RbSi8 (Fddd)
functional: ML-DFT (r2SCAN)
Pugh ratio (K/G): 1.46

Pt₁₂CrV₃ (P4/mmm)
functional: ML-DFT (r2SCAN)
Pugh ratio (K/G): 2.28

Y6PtBi3Se2 (C2/m)
functional: ML-r²SCAN+rVV10
Pugh ratio (K/G): 1.75

RhYCa₃O₆ (R3̄c)
functional: ML-DFT (r2SCAN)
Pugh ratio (K/G): 2.20

La6SiAs2Te3 (C2/m)
functional: ML-r²SCAN+rVV10
Pugh ratio (K/G): 1.76

FeV₅La₃O₁₅ (C222₁)
functional: ML-r²SCAN+U
Pugh ratio (K/G): 2.06

ordered CaHf₀.₅Zr₀.₅AgPd (R3m)
functional: ML-DFT (r2SCAN)
Pugh ratio (K/G): 2.77

MgPdCuIn (F-43m)
functional: ML-DFT (r2SCAN)
Pugh ratio (K/G): 2.86

PdZn₈Mn₃S₁₂ (P2₁/c)
functional: ML-DFT (r2SCAN)
Pugh ratio (K/G): 2.65

TiVTh2As2 (P4mm)
functional: ML-DFT (r2SCAN)
Pugh ratio (K/G): 2.02

Al₂Pt₄HfSc (P6̄m2)
functional: ML-DFT (r2SCAN)
Pugh ratio (K/G): 2.83

HgBi₂O₄ (C2/m)
functional: ML-DFT (r2SCAN)
Pugh ratio (K/G): 1.92